A fitted model's guesses for possibly hypothetical materials.

[ML-r2SCAN] TiIn2 [P63/mmc], In and Ti on each other's sites, charge: 0: site-exchange energy for two neighboring atoms = 1.4 eV
[an ML model of a dielectric-dependent hybrid+SOC] β-Al0.25In0.25Ga1.5O3/β-Al0.75Ga1.25O3 on β-Al1.5In0.5O3(−201) (remark: this method failed a lab check): valence band offset ΔEv (positive if lower in β-Al0.75Ga1.25O3) = 0.2 eV